Output of a DFT surrogate for real and hypothetical materials (not first-principles results):

Calculations on Bi<sub>6</sub>La<sub>3</sub>Sr<sub>6</sub>Ba<sub>2</sub>Sb<sub>3</sub> (Cc) with ML-r²SCAN yield a formation energy per atom of -1.27 eV per atom.
Calculations on the (10-2) surface of MnV2In2FeO11 (P21/c) with ML-r²SCAN yield a surface energy σ of 0.75 J/m².
With ML-r²SCAN+rVV10, we obtain for cubic Xe(100) on cubic SiGe(110) (remark: this method failed a lab check) a separation work of 0.14 J/m².
Calculations on the (111) surface of OsCa<sub>2</sub>Na<sub>3</sub>O<sub>6</sub> (C2/c) with ML-r²SCAN yield an ionization potential of 2.87 eV.
Calculations on a-Sr<sub>0.53</sub>Si<sub>0.35</sub>Sc<sub>0.12</sub>O<sub>1.115</sub>N<sub>0.197</sub> with ML-r²SCAN (remark: a learned potential made the glass) yield an energy of formation (E<sub>form</sub>) of -2.92 eV per atom.
Calculations on a Ni(001)/BeAl<sub>2</sub>O<sub>4</sub>(101) stack with ML-r²SCAN+rVV10 with HSE06 band edges yield a Schottky barrier height for electrons of 4.55 eV.
Calculations on Cu4Be3 (I4/mmm) with ML-GGA-PBEsol yield a resistivity ρ at 300 K of 4.9 micro-ohm cm.
Calculations on Al<sub>2</sub>Nb<sub>4</sub>CN (Pm) with ML-r²SCAN, quasi-harmonic to first order yield an α<sub>V</sub>/3 at 300 K (r2SCAN) of 6.4 ×10⁻⁶ K⁻¹.
Calculations on Ge<sub>5</sub>O<sub>2</sub>S<sub>8</sub> (Cmcm) with ML-r²SCAN yield an estimated band gap E<sub>g</sub> of 2.44 eV.
Calculations on N on S's site in CuBS2 (I-42d) with ML-HSE (remark: further charges may be stable) yield an acceptor ionization energy (-/0) of 0.30 eV.
Calculations on W<sub>2</sub>Co<sub>4</sub>Zr<sub>2</sub>La<sub>3</sub>N<sub>4</sub> (Cmc2<sub>1</sub>) with ML-r²SCAN yield a formation energy per atom of -0.82 eV per atom.
Calculations on InAs/Al0.3125Ga0.6875As0.9375Sb0.0625 on InP(001) with ML-HSE06 with spin–orbit coupling (remark: this method failed a lab check) yield a CBM of Al<sub>0.3125</sub>Ga<sub>0.6875</sub>As<sub>0.9375</sub>Sb<sub>0.0625</sub> relative to InAs of 0.64 eV.